Estimates, from a fitted model

For each compound: ML-estimated volume per atom [Å³]; ML-estimated hardness [GPa]; ML-estimated Young's modulus [GPa]; ML-estimated melting point [K]
LiH$_{4}$C$_{4}$BrN$_{2}$O$_{3}$ 11.8 1.59 19.3 523
CsGd3F10 15.5 2.63 79 1346
Cs2Re3C2O5N2 18.6 5.3 66 1155
Mo$_{3}$K$_{2}$SO$_{13}$ 15.1 2.46 42.5 874
GaHMgSi [P3m1] 16.2 4.29 85 819
NiMgNd 22 3.34 56 1017
Ti$_{2.97}$Ta$_{0.03}$MgC$_{2}$ 13.4 7.6 235 2167
Ca$_{5}$Sb$_{3}$O$_{12}$ 12.7 7.0 176 2138